Estimates for ideal, clean interfaces

Formula; Functional; Remark; Work of separation W_sep [J m-2]
L12 ScRh₃(110)/orthorhombic Rb₂PtS₂(013); ML-r²SCAN+rVV10; this method failed a lab check: work of separation; 1.8
Ga(010) on a Sc-terminated ScB₂(11−21) (aluminium diboride type) substrate; ML-r²SCAN+rVV10; this method has passed no lab check, and failed one on pairs that react; 2.5
C2221 Y3TaO7(100) on F-43m NbFeSb(110); ML-r²SCAN+rVV10; -; 1.4
RuAl(110) on a ScPO₄(100) (zircon type) substrate; ML-r²SCAN+rVV10; this method failed a lab check: a work of adhesion's change between two substrates; 0.7
bcc Cr(100)/tetragonal VNi₃(101); ML-r²SCAN+rVV10; -; 4.5
P63/mmc Cr2AlC(0001) on Fm-3m ZrB12(111); ML-r²SCAN+rVV10; -; 6.4
rhombohedral Y₂C(0001)/trigonal Ce₂N₂Se(01-11); ML-r²SCAN+rVV10; this method failed a lab check: work of separation; 2.2
hexagonal ZnS(10-10)/rhombohedral RbSmSe₂(0001); ML-r²SCAN+rVV10; -; 0.3
Fm-3m Pd(111) on P-3m1 AgScSe2(10-12); ML-r²SCAN+rVV10; this method failed a lab check: work of separation; 1.9
orthorhombic Pd₃S(001)/tetragonal HfSiS(001); ML-r²SCAN+rVV10; -; 1.2
hexagonal Ti(10-10)/hexagonal Zr₅Al₃C(10-10); ML-r²SCAN+rVV10; -; 3.8
B2 TmTl(110)/rhombohedral CaSnF₆(01-12); ML-r²SCAN+rVV10; this method failed a lab check: work of separation; 2.4